Surrogate-model predictions

[ML-r2SCAN] monoclinic HfO2, Hf-site Ni with an adjacent Hf vacancy [-2]: migration enthalpy = 3.31 eV
[ML-estimated r2SCAN] SiC, Mn atom at an interstitial site in charge state +3, 4H: activation energy for migration = 2.74 eV
[ML-predicted r2SCAN] wurtzite BeO, S substituting O and migrating via a O vacancy with charge +2: hopping barrier for long-range diffusion = 2.65 eV
[ML-predicted HSE06] bixbyite Sc2O3, C interstitial, q = +2: rate-limiting migration barrier = 1.65 eV
[surrogate r2SCAN] rhombohedral LaAlO3, -1 state of interstitial H atoms: migration barrier = 0.97 eV
[ML-predicted r2SCAN] AlAs, P atom at an interstitial site in charge state -1, zinc-blende: migration enthalpy = 1.02 eV
[ML-r2SCAN] Rh in Fm-3m, In_Rh-V_Rh pair, fcc: diffusion barrier = 2.05 eV
[ML-r2SCAN] bixbyite In2O3, N in interstitial configuration with charge -1: migration enthalpy = 1.73 eV
[surrogate HSE06] GeO2 in P42/mnm, C atom at an interstitial site in the -2 charge state, rutile: energy barrier for diffusion (excluding formation) = 1.86 eV
[estimated r2SCAN] InGaAs2, interstitial H atom [-1], ordered zinc-blende: migration energy = 0.72 eV
[surrogate HSE06] Ge in Fd-3m, substitutional Sb on the Ge sublattice diffusing with a Ge vacancy in the -2 charge state, diamond-cubic: energy barrier for diffusion (excluding formation) = 0.92 eV
[surrogate r2SCAN] zinc-blende CdTe, Si atom at an interstitial site in the 0 charge state: migration barrier = 0.54 eV